{"formula": "MgSc2HfS6", "sg": "R3", "xc": "ML-evGW0", "predicted VBM–CBM gap [eV]": 3.31}
{"formula": "C13H16N2O2S", "sg": "P-1", "xc": "ML-HSE06", "predicted VBM–CBM gap [eV]": 3.93}
{"formula": "C12H12BF2N3O", "sg": "P-1", "xc": "ML-HSE06", "predicted VBM–CBM gap [eV]": 3.25}
{"formula": "Ca2Cl3F", "sg": "Ibam", "xc": "ML-HSE06", "predicted VBM–CBM gap [eV]": 6.68}
{"formula": "MgInTeBr", "sg": "R3m", "xc": "ML-HSE06", "predicted VBM–CBM gap [eV]": 1.77}
{"formula": "CrIn2Ga3Se9", "sg": "C2/c", "xc": "ML-HSE06", "predicted VBM–CBM gap [eV]": 1.42}
{"formula": "C6H10Cl2N4", "sg": "P21/c", "xc": "ML-HSE06", "predicted VBM–CBM gap [eV]": 4.50}
{"formula": "SrSiF6", "sg": "C2", "xc": "ML-HSE06", "predicted VBM–CBM gap [eV]": 9.85}
{"formula": "Na3BiSe3", "sg": "Pnma", "xc": "ML-DD-r2SCANH with spin-orbit coupling", "predicted VBM–CBM gap [eV]": 2.74}
{"formula": "Y2MgTe4", "sg": "R-3m", "xc": "ML-G0W0 with spin-orbit coupling", "predicted VBM–CBM gap [eV]": 2.07}
{"formula": "C17H14ClIO2S", "sg": "P-1", "xc": "ML-HSE06", "predicted VBM–CBM gap [eV]": 3.89}
{"formula": "LiVP2O7", "sg": "C2", "xc": "ML-HSE06", "predicted VBM–CBM gap [eV]": 3.33}